Surrogate-model predictions for materials that may not exist (not simulated directly).

the Ba-Ca-Ag compound Ba4CaAg in P4/mmm was studied in ML-r²SCAN, where its ε_2 at 1.25 eV excluding the intraband (Drude) term equals 18.
the Sc-In-Ag-Au compound Sc8In3Ag4Au12 in P4/m was studied in ML-r²SCAN, where its −ε′/ε″ (633 nm) equals 0.3.
Within ML-r2SCAN+rVV10 with HSE06 band edges, Fm-3m LiBr(100) on P63mc ZnO(10-10) is found to have an E_c(LiBr) - E_c(ZnO) of 3.6 eV.
the Ca-Ac-Zn compound CaAcZn2 in Fm-3m was studied in ML-r²SCAN, where its elastic stiffness constant C11 equals 63 GPa.
the sodium cerium oxide Na6CeO5 in Cmcm was studied in ML-r²SCAN, where its total magnetic moment per atom equals 0.00 μB/atom.
Sc2(CN2)3 in C2/m was studied in ML-r²SCAN, where its cohesive energy per atom equals 6.2 eV atom⁻¹.
Within ML-r2SCAN shifted to the HSE06 gap, Ti7Ge7As2O31 in P21/c is found to have a birefringence at a wavelength of 589 nm of 0.10.
ZrAlCo3 in Cmcm was studied in ML-r²SCAN, where its θ_D equals 433 K.
Within ML-r²SCAN, the manganese zirconium titanium oxide Mn2ZrTiO6 in R3m is found to have an electron effective mass m_e* along the c direction of 5 mₑ.
Within ML-r2SCAN shifted to the HSE06 gap, Si5As3H in Pc is found to have a zero-frequency electronic refractive index of 3.1.
Within ML-r²SCAN, the Ca-Mg-Ni compound CaMg2Ni2 in P4/mbm is found to have a Fermi-surface rms average of v_F of 4.8 ×10⁵ m/s.
Sr2Tb2Te5 in P-3m1 was studied in ML-r2SCAN+rVV10 shifted to the HSE06 gap, where its RI at 589 nm (along c) equals 2.9.
Within ML-r²SCAN, Zr12As13 in P-3m1 is found to have an elastic stiffness constant C13 of 78 GPa.
Within ML-r²SCAN, Ca2Zn2Ga8IrPt in P4/mmm is found to have a reflectivity at 650 nm of 63 %.
Within ML-r2SCAN+U, the potassium barium uranium oxide KBaUO4 in I4mm is found to have an electron effective mass in the ab plane of 2.1 mₑ.
the Zr-Pd-Mg compound ZrPd7Mg2 in I4/mmm was studied in ML-r²SCAN, where its longitudinal sound velocity equals 4.9 km s⁻¹.
BaSnOS in Fdd2 was studied in ML-HSE, where its estimated minimum direct energy gap equals 2.3 eV.
Within ML-r²SCAN, Cs3K2Na3Sn4Ge4 in Pm is found to have a r2SCAN E_g w/o SOC of 1.0 eV.
KLiThCl6 in P-3 was studied in ML-r²SCAN, where its vibrational Helmholtz free energy at 50 K equals 27 meV/atom.
WO2F2 in P-1 was studied in ML-r2SCAN+rVV10, where its elastic stiffness constant C11 equals 81 GPa.
the calcium vanadium oxide Ca4V4O11 in Pm was studied in ML-r2SCAN+U and HSE06, where its ω_LO,max equals 797 cm-1.
the mercury chromium chloride Hg2CrCl5 in Cmme was studied in ML-r2SCAN+rVV10, where its density equals 5.0 g/cc.
Cl substituting for S (ClS) in lithium erbium sulfide LiErS2 in R-3m was studied in ML-r2SCAN with HSE06 band edges (remark: further charges may be stable; 4f levels left out), where its (+/0) CTL below the CBM equals 0.0 eV.
the Ti-Pt-Bi compound Ti6PtBi in Pm-3 was studied in ML-r²SCAN, where its Young modulus equals 183 GPa.